Mn-Au-Zn compound MnAu4Zn (space group C2/m) | ML-r²SCAN | incompressibility 134 GPa
calcium tin phosphide (CaSn2P2) (space group P63/mmc) | ML-r²SCAN | incompressibility 42.8 GPa
strontium nickel oxide (Sr4Ni2O7) (space group Cmce) | ML-r²SCAN+U | incompressibility 114 GPa
Sr-La-Pt compound SrLaPt (space group P21/c) | ML-r²SCAN | incompressibility 33.3 GPa
Pt-In-Ga compound PtIn4Ga5 (space group C2) | ML-r²SCAN | incompressibility 64 GPa
lithium tantalum selenide (Li5Ta24Se49) (space group P3m1) | ML-r²SCAN+rVV10 | incompressibility 42.4 GPa
AuGeBeInS4 (space group P2221) | ML-r²SCAN+rVV10 | incompressibility 59 GPa
Hf2SeN2 (space group Pnma) | ML-r²SCAN | incompressibility 150 GPa
Co9Bi2B4O18 (space group Pc) | ML-r²SCAN+U | incompressibility 119 GPa
Cu3Au2Ga2 (space group C2/m) | ML-r²SCAN | incompressibility 129 GPa
BaSrCuH4Br2 (space group Pc) | ML-r²SCAN | incompressibility 31.6 GPa
BeB33C4 (space group C2) | ML-r²SCAN | incompressibility 243 GPa